BiCu2GaO4 (space group #164); ML-r²SCAN; electron mass (in the ab plane): 0.5 m_e
LiInUBr6 (space group #163); ML-r2SCAN+U; electron mass (in the ab plane): 21 m_e